Wherever a method is named below, the value is a machine-learned estimate of what it would give, not a calculation or measurement. Some random noise has been added.

The ML-predicted HSE06 neutral complex binding energy for a complex of an interstitial Cr atom and a single Ca atom replacing Ga at nearest-neighbour separation in GaN is 3.4 eV.
ML-predicted HSE06 predicts the binding energy for substitutional Na on the Sn site paired with a single Na interstitial at nearest-neighbour distance in rutile SnO2 (remark: all defects neutral) to be 4.2 eV.
In the ML-predicted HSE06 description of a pair of adjacent defects in cuprite Cu2O comprising the Zr_i defect and Ge on the Cu sublattice, the defect-pair binding energy (all species neutral, positive for attraction) is 1.2 eV.
The value we adopt for the ML-predicted HSE06 pairwise binding energy of F substituting for O in the first coordination shell of Pd at an interstitial site in litharge-type SnO (remark: all defects neutral) is about 1.28 eV.
As for the P-on-S substitution and substitutional Li on the Zn site in adjacent positions in the zinc-blende ZnS lattice, the pair binding energy (neutral charge states, negative if unbound) with ML-predicted HSE06 comes out at 0.4 eV.
Question: For the nearest-neighbour configuration of an extra Zr atom between lattice sites and Br occupying one N site in bulk hexagonal BN, what is the pair binding strength (energy by which the neutral pair lies below its separate neutral constituents) in ML-predicted HSE06? Answer: 1.79 eV.
For a complex of a single Nb adatom and the Cl-on-S substitution at nearest-neighbour separation in monolayer MoS2, we find the ML-predicted HSE06 binding energy (energy released when two neutral defects form a neutral pair) to be 2.64 eV.
For the defect-pair binding energy of the nearest-neighbour pair of a single Br atom replacing O and the P-on-Sn substitution in SnO (P4/nmm) (remark: all defects neutral), ML-predicted HSE06 yields 0.71 eV.
We consider W substituting for Mo immediately neighbouring the Se monovacancy in monolayer MoSe2 (remark: all defects neutral), for which the ML-predicted HSE06 binding energy is 0.6 eV.
Method: ML-predicted HSE06; property: neutral binding energy (referenced to the two isolated neutral defects, positive if pairing is favoured); structure: the Ti_i defect immediately neighbouring substitutional C on the Al site in θ-Al2O3; value: about 4.8 eV.
With ML-predicted HSE06, the association energy (energy released on pairing, with all species neutral) for an added W atom on top of the layer directly beside the Al adatom in monolayer MoS2 is 0.4 eV.
